Estimated by a model fitted to DFT

Calculations on the TiH₂(101)/Ni₃N(0001) interface with ML-predicted r²SCAN+rVV10 yield a work of interfacial separation of 3.25 J/m^2.
Calculations on the 4H SiC(112̄0)/Cs₂PtCl₆(100) interface with ML-predicted r²SCAN+rVV10 yield a work of interfacial separation of 0.42 J/m^2.
With ML-predicted r²SCAN+rVV10, we obtain for the AlPO₄(0001)/MgI₂(0001) interface a work of interfacial separation of 0.26 J/m^2.
With ML-predicted r²SCAN+rVV10, we obtain for the Cr₃C(001)/TaAs(001) interface a work of interfacial separation of 5.33 J/m^2.
Calculations on P-1 CaGe2O5(10-1) on R-3m SrCeN2(10-14) with ML-predicted r²SCAN+rVV10 yield a work of interfacial separation of 1.53 J/m^2.
Calculations on the Cd(0001)–ThO₂(111) interface with ML-predicted r²SCAN+rVV10 (remark: this method failed a lab check: a work of adhesion's change between two substrates) yield a work of separation (WoS) of 0.48 J/m^2.
With ML-predicted r²SCAN+rVV10, we obtain for the Fe₃Al₂Si₄(021)/VNi₃(101) interface a work of interfacial separation of 4.78 J/m^2.
With ML-predicted r²SCAN+rVV10, we obtain for the FeNi₃(111)/Bi₂Se₃(0001) interface (remark: this method failed a lab check: work of separation) a work of interfacial separation of 1.22 J/m^2.
With ML-predicted r²SCAN+rVV10, we obtain for the HfGeTe₄(010)/Ag₂SO₄(011) interface a work of interfacial separation of 0.39 J/m^2.
Calculations on the BeTe(111)B/RbTmS₂(0001) interface with ML-predicted r²SCAN+rVV10 yield a work of interfacial separation of 0.52 J/m^2.
With ML-predicted r²SCAN+rVV10, we obtain for the Pd₄S(110)/Nb₅Te₄(110) interface a work of interfacial separation of 2.21 J/m^2.
Calculations on P42/mnm CoGa3(001) on P-3m1 Mg3Sb2(10-11) with ML-predicted r²SCAN+rVV10 (remark: this method failed a lab check: work of separation) yield a work of interfacial separation of 1.31 J/m^2.
With ML-predicted r²SCAN+rVV10, we obtain for Pm-3m YbHg(100) on R-3m BaTiF6(01-12) (remark: this method failed a lab check: work of separation) a work of interfacial separation of 1.43 J/m^2.
Calculations on the Ti₅Te₄(100)/ThNi₂(101̄0) interface with ML-predicted r²SCAN+rVV10 yield a work of interfacial separation of 2.05 J/m^2.
Calculations on the Mo₃Te₄(011̄2)/K₂PtCl₄(201) interface with ML-predicted r²SCAN+rVV10 (remark: this method failed a lab check: work of separation) yield a work of interfacial separation of 0.41 J/m^2.
With ML-predicted r²SCAN+rVV10, we obtain for the ThRh₃(100)/δ-NbN(100) interface a work of interfacial separation of 3.61 J/m^2.
With ML-predicted r²SCAN+rVV10, we obtain for the HfH₂(101)/Ni₃Se₂(101̄1) interface a work of interfacial separation of 1.85 J/m^2.
With ML-predicted r²SCAN+rVV10, we obtain for the SrSn(001)/BaZnOS(010) interface (remark: this method failed a lab check: work of separation) a work of interfacial separation of 0.75 J/m^2.
Calculations on the TiSe₂(0001)/YCu₅(0001) interface with ML-predicted r²SCAN+rVV10 yield a work of interfacial separation of 1.71 J/m^2.
Calculations on the ZrB₂(101̄1)/Ti₄O₅(001) interface with ML-predicted r²SCAN+rVV10 yield a work of interfacial separation of 2.94 J/m^2.
Calculations on Fm-3m LaTe(100) on I-42m Zr3GeO8(001) with ML-predicted r²SCAN+rVV10 (remark: this method failed a lab check: work of separation) yield a work of interfacial separation of 1.63 J/m^2.
Calculations on Pm-3m NdZn(111) on P42/mnm CoGa3(001) with ML-predicted r²SCAN+rVV10 yield a work of interfacial separation of 2.75 J/m^2.
Calculations on the Hf₂N₂S(011̄1)/CaCl₂(100) interface with ML-predicted r²SCAN+rVV10 yield a work of interfacial separation of 0.47 J/m^2.
Calculations on the CdO(100)/AgScO₂(011̄2) interface with ML-predicted r²SCAN+rVV10 yield a work of interfacial separation of 1.47 J/m^2.
Calculations on I4/mmm In(110) on I-43d Cu15Si4(100) with ML-predicted r²SCAN+rVV10 yield a work of interfacial separation of 1.94 J/m^2.
With ML-predicted r²SCAN+rVV10, we obtain for the Ca(111)–B-terminated TiB₂(0001) interface (remark: this method has passed no lab check, and failed one on pairs that react) a work of separation (WoS) of 3.71 J/m^2.
With ML-predicted r²SCAN+rVV10, we obtain for the Ni₃Se₂(011̄2)/Fe(100) interface a work of interfacial separation of 2.43 J/m^2.
Calculations on the Ni(111)–Si-terminated RuSi(111) interface with ML-predicted r²SCAN+rVV10 (remark: this method has passed no lab check, and failed one on pairs that react) yield a work of separation (WoS) of 4.02 J/m^2.
Calculations on the CaO₂H₂(0001)/Ag₂SeO₄(001) interface with ML-predicted r²SCAN+rVV10 yield a work of interfacial separation of 0.42 J/m^2.
With ML-predicted r²SCAN+rVV10, we obtain for the Zr₂InN(0001)/LaTe(100) interface a work of interfacial separation of 1.68 J/m^2.
With ML-predicted r²SCAN+rVV10, we obtain for P63/mmc PdTe(10-10) on Pm-3m NdB6(111) a work of interfacial separation of 0.82 J/m^2.
Calculations on the WC(101̄0)/cubic ZrO₂(110) interface with ML-predicted r²SCAN+rVV10 (remark: this method failed a lab check: work of separation) yield a work of interfacial separation of 1.5 J/m^2.